{"formula": "In₀.₆₈₇₅Al₀.₀₆₂₅Ga₀.₂₅P₀.₆₂₅Sb₀.₃₇₅/In₀.₀₆₂₅Al₀.₇₅Ga₀.₁₈₇₅As₀.₁₂₅Sb₀.₈₇₅ heterostructure, coherently strained to (001)-oriented InAs₀.₆₈₇₅P₀.₃₁₂₅", "xc": "ML-HSE06+SOC", "remark": "this method failed a lab check", "conduction band discontinuity ΔEc (positive if higher in In₀.₀₆₂₅Al₀.₇₅Ga₀.₁₈₇₅As₀.₁₂₅Sb₀.₈₇₅) [eV]": 0.72}
{"formula": "Ga₀.₁₈₇₅Al₀.₈₁₂₅N/Al₀.₇₅In₀.₂₅N heterostructure, coherently strained to (0001)-oriented ZnO", "xc": "ML-HSE06+SOC", "remark": "this method failed a lab check", "conduction band discontinuity ΔEc (positive if higher in In₀.₂₅Al₀.₇₅N) [eV]": -0.83}